# Predictions of a model fitted to DFT (not calculations)

1. TlNa2AsS4 (P21/c, no. 14): ML-DFT-HSE06 high-frequency dielectric constant 4.77
2. Nb3Pt in contact with GaN (10-10): ML-r²SCAN with HSE06 band edges (remark: this method failed a lab check) n-SBH 0.86 eV